A fitted model's guesses for possibly hypothetical materials (not first-principles results):

compound	space group	system	method	remark	result
Mn2Mo	I4/mcm	Mn vacancy migration, path: the easiest	ML-r²SCAN on a learned potential's paths	-	migration energy barrier 0.90 eV
junction between La0.5Bi0.5Sc0.5In0.5O3 and LaAl0.5Y0.5O3 on KTaO3(001)	-	-	an ML model of a dielectric-dependent hybrid+SOC	this method failed a lab check	conduction band lineup (second layer measured from the first layer) 1.85 eV
Cr7InSnTe7Br10	P21	at 300 K	ML-r²SCAN+rVV10	-	lattice contribution to thermal conductivity in the isotopically pure limit 1.02 W/(m K)
PtS homobilayer	-	-	ML-r²SCAN+rVV10	this method failed a lab check	W_sep 0.544 J/m2
AgIr5Te8	F-43m	-	ML-r2SCAN meta-GGA	without LO-TO splitting	maximum zone-center phonon frequency (no LO-TO splitting) 199 cm-1
BeMnPaO5	C2/c	-	ML-HSE06 hybrid DFT	-	ε_∞ 4.46
Rb2K2ZnSb2	R-3m	-	ML-HSE06 hybrid DFT	-	ε_∞ 4.65
Pd7Te2	P21/c	-	ML-r2SCAN meta-GGA	-	G 26.5 GPa
Nb2GaC(0001) on ferroelectric orthorhombic ZrO2(100)	-	-	ML-r²SCAN+rVV10	this method failed a lab check	ideal work of separation 2.72 J/m2
Zn2V2O7(111) with a Dy(10-11) overlayer	-	-	ML-r²SCAN+rVV10 with HSE06 band edges	this method failed a lab check; 4f levels left out	n-type Schottky barrier height 0.26 eV
a-La2O3 gate dielectric on monolayer MoS2	-	-	ML-r²SCAN with hybrid band edges	a learned potential made the glass; this method failed a lab check	ΔE_c (insulator minus the semiconductor) 3.72 eV
C6H5N2Cl	P21/c	-	ML-r²SCAN and r²SCAN+rVV10	-	total (electronic + ionic) dielectric constant 4.08